Machine-learning estimates, not calculations

At the ML-hybrid DFT (HSE06) level, a pair made of the vanadium interstitial and substitutional titanium in Si-I (remark: shallow levels aren't counted) shows a transition level above valence band (+2/+1) of 0.4 eV.
According to ML-predicted HSE06, the La_Hf-Mo_Hf complex in monoclinic HfO2 (remark: shallow levels aren't counted) has a transition level above valence band (+1/0) of 2.84 eV.
At the surrogate HSE06 level, Na substituting for Ga and the In_Ga substitutional defect side by side in 3C-GaP shows a reaction energy gain for In_Ga(0) + Na_Ga(0) → In_Ga–Na_Ga(0) of 0.1 eV.
At the ML-predicted HSE06 level, a complex of N in place of one Ge atom and a Li interstitial in diamond-cubic Ge shows a binding energy (positive if they attract) (between neutral defects) of 1.35 eV.
According to ML-estimated r2SCAN, the 0 state of Pd in interstitial configuration in bulk 2H-WS2 has a migration barrier of 0.96 eV.
According to estimated r2SCAN, the La interstitial carrying total charge +3 in cuprite Cu2O has a long-range migration barrier of 0.81 eV.
According to ML-estimated HSE06, the Nb_Ge-V_O complex in alpha-quartz GeO2 (P3121) has a neutral binding energy of 0.32 eV.
At the surrogate HSE06 level, the first-neighbour pair formed by a single Hf atom replacing Ga and Hf occupying one Ga site in wurtzite GaN shows a pair binding energy at total charge +2 of -0.37 eV.